Neural-network predictions for materials that may not exist.

Within ML-r²SCAN, rhombohedral Al2Pa2NbC4N in No. 166 is found to have a total DOS at the Fermi energy of 0.320 per eV per atom.
Within ML-r²SCAN, monoclinic Ir5Ga in No. 12 is found to have a total DOS at the Fermi energy of 0.81 per eV per atom.